# A fitted model's guesses for known or invented materials (not calculations)

We ran ML-r²SCAN on As1 Na1 O5 Sn1 [C2/c] and found that its hole mass is 3.3 m_e.

When Br2 F12 I1 Na3 U3 [C2/m] is calculated with ML-r2SCAN+U, the hole mass is 11.5 m_e.

We ran ML-r2SCAN+rVV10, averaged at 300 K on Ba2 Mg1 S9 Ti3 [P4/mmm] and found that its mean hole mass is 0.76 mₑ.

When C15H13F [Cc] is calculated with ML-r2SCAN+rVV10, the hole mass is 9.1 m_e.